Estimated by a model fitted to DFT

crystal & functional & remark & work of separation W$_{sep}$ [J m-2] \\
\hline
orthorhombic hafnium digermanide (010)/orthorhombic gadolinium orthogallate (100) & ML-predicted r2SCAN+rVV10 & this method failed a lab check: work of separation & 1.8 \\
CuPd(110) bonded to WSi-ended pentatungsten trisilicide (110) & ML-predicted r2SCAN+rVV10 & this method has passed no lab check, and failed one on pairs that react & 4.3 \\
Pnma TiSi(110) on P2/c ScTaO4(110) & ML-predicted r2SCAN+rVV10 & this method failed a lab check: work of separation & 1.5 \\
cubic iridium(110)/cubic FeNi$_{3}$(110) & ML-predicted r2SCAN+rVV10 & - & 4.9 \\
hexagonal hafnium diboride (10$\bar{1}$1)/trigonal Ti$_{6}$O(0001) & ML-predicted r2SCAN+rVV10 & - & 4.7 \\
Pm-3m PrCd(110) on R-3m Ba3P2O8(0001) & ML-predicted r2SCAN+rVV10 & this method failed a lab check: work of separation & 0.5 \\
cubic HfIr$_{3}$(111)/cubic lithium selenide (111) & ML-predicted r2SCAN+rVV10 & this method failed a lab check: work of separation & 1 \\
Fm-3m Cu(110) on F-43m VFeSb(110) & ML-predicted r2SCAN+rVV10 & this method failed a lab check: work of separation & 2.7 \\
cubic YbIn(100)/hexagonal yttrium diboride (11$\bar{2}$0) & ML-predicted r2SCAN+rVV10 & - & 2.6 \\
Fd-3m LaRh2(100) on F-43m GaAs(100) & ML-predicted r2SCAN+rVV10 & this method failed a lab check: work of separation & 3.4 \\
cerium(111) bonded to zinc blende-type silicon carbide (110) & ML-predicted r2SCAN+rVV10 & this method failed its lab check & 3.3 \\
monoclinic Ni$_{3}$Sn$_{4}$(100)/hexagonal thallium(0001) & ML-predicted r2SCAN+rVV10 & - & 1.8 \\
orthorhombic FeAl$_{6}$(001)/hexagonal strontium(0001) & ML-predicted r2SCAN+rVV10 & - & 1.8 \\
cubic Co$_{2}$MnGe(100)/tetragonal molybdenum disilicide (001) & ML-predicted r2SCAN+rVV10 & - & 4.5 \\
cubic HoMg(100)/orthorhombic SrSn(010) & ML-predicted r2SCAN+rVV10 & - & 1.1 \\
cubic NbIr$_{3}$(111)/tetragonal cobalt(II) fluoride (101) & ML-predicted r2SCAN+rVV10 & this method failed a lab check: work of separation & 1.6 \\
rhombohedral bismuth(0001)/cubic beryllium telluride (110) & ML-predicted r2SCAN+rVV10 & this method failed a lab check: work of separation & 0.3 \\
R-3 La4Ti3O12(0001) on P63/mmc LiNbO2(0001) & ML-predicted r2SCAN+rVV10 & - & 1.6 \\
titanium nitride (001) bonded to niobium monoxide (110) & ML-predicted r2SCAN+rVV10 & this method has passed no lab check, and failed one on pairs that react & 2.4 \\
RuAl(110) on SiO2(0001) (quartz structure) & ML-predicted r2SCAN+rVV10 & this method failed a lab check: a work of adhesion's change between two substrates & 0.3 \\
Fm-3m MgSe(100) on Pm-3m RbGeI3(100) & ML-predicted r2SCAN+rVV10 & - & 0.2 \\
P4/nmm HfSiS(001) on P42/n Zr3Ge(100) & ML-predicted r2SCAN+rVV10 & - & 1.8 \\
tetragonal VNi$_{3}$(001)/cubic PdGa(100) & ML-predicted r2SCAN+rVV10 & - & 3.9 \\
Fm-3m CaSe(100) on Cmcm CaPtO3(010) & ML-predicted r2SCAN+rVV10 & - & 1.5 \\